Estimates, from a fitted model

ML-estimated highest zone-centre phonon frequency [wavenumbers]
CaCu₀.₁Zn₀.₉F₄: 510
Li5Cd9B7O21F2: 1300
Cs2NaNiC6N6: 2200
NaTl₂RhCl₆: 320
TmHfPO₆: 1100
K₂SrZn(VO₄)₂: 920
Cr6DySe8: 270
GeC: 770
Pb₀.₃₉₆Ge₀.₀₀₄Sn₀.₄In₀.₂Te: 47
Rb₄AlC₂F₁₅: 1100
Pr₂Mo₅O₁₈: 960
Cr₂SnS₄: 370
Sr2Fe0.54Ni0.46TeO6: 760
Na0.297Rb0.033P2O5: 1400
PH₄IO₄: 3300
europium(III) bromide: 180
As0.7Sb1.3O3: 780
NaH₂S: 2600
Ta2CdSi2Sb3: 350
Li₀.₈Ag₀.₂GaSe₂: 370
Li₆BeSe₄: 540
NaPOF₄: 1100
Tl₂TeCl₂ (space group R3̄m): 200
Mg₅Cu₁₀Sn₁₆: 230
Pr₃Ir₂IO₈: 690
EuCuOSe: 390
HfSn0.3Co0.7: 230
Fe₂SeO₆: 870
GdAgO₂ (space group R3̄m): 580
TiInCl3: 370
GdCr₃(LaO₃)₄: 720
Ag3HfF7: 550